Estimates for ideal, clean interfaces

At the ML-r²SCAN+rVV10 level, BaMoO3(100)/TiPtGe(110) (remark: this method failed a lab check: work of separation) shows a work of separation of 2.32 J/m².
At the ML-r²SCAN+rVV10 level, I4/mcm AgAuF4(112) on I41/amd TiO2(101) shows a work of separation of 0.54 J/m².
According to ML-r²SCAN+rVV10, BaNb7O9(001)/lanthanum monoselenide (100) has a work of separation of 2.36 J/m².
According to ML-r²SCAN+rVV10, AuSn4(010)/ruthenium dioxide (100) has a work of separation of 1.25 J/m².
According to ML-r²SCAN+rVV10, Fm-3m NbN(100) on P-3m1 Ni2In3(10-10) has a work of separation of 1.73 J/m².
According to ML-r²SCAN+rVV10, P63/m Nb3S4(10-10) on R3m NiS(02-21) has a work of separation of 1.84 J/m².
According to ML-r²SCAN+rVV10, LiGa(110)/CuAl(11-2) has a work of separation of 2.03 J/m².
According to ML-r²SCAN+rVV10, germanium(100)/lithium telluride (111) has a work of separation of 0.53 J/m².